ML-r²SCAN+rVV10 and r²SCAN predicts that Sr$_2$ZnSb$_2$ (strontium zinc antimonide) (Cmc2$_1$, no. 36) has a maximum e$_{31}$,f of a clamped film of 1.47 C/m2. ML-r²SCAN+rVV10 and r²SCAN gives Ag2CuTaTe4 (P-42m, #111) a maximum e$_{31}$,f of a clamped film of 0.128 C/m2.